Rough figures, taken from calculations and perturbed at random

At the approximate HSE06 level, a Zn_Al substitution paired with substitutional zinc on the aluminum sublattice in wurtzite AlN shows a pair binding energy (Zn_Al(0) + Zn_Al(0) → Zn_Al–Zn_Al(0)) of 0.23 eV.

According to approximate HSE06, Bi at a site normally held by Si directly beside the S_Si substitutional defect in diamond cubic Si (Fd-3m) has a fixed-charge binding energy for Bi_Si(0) + S_Si(0) → Bi_Si–S_Si(0) of 1.25 eV.

According to approximate HSE06, P on Si's site next to interstitial H in 4H-SiC (P63mc) has a neutral binding energy of 1.82 eV.

According to approximate HSE06, the La_Zr-Ti_Hf complex in HfZrO4 (Pc) (an ordered alloy) has a reaction energy gain for La_Zr(-1) + Ti_Hf(-1) → La_Zr–Ti_Hf(-2) of 0.32 eV.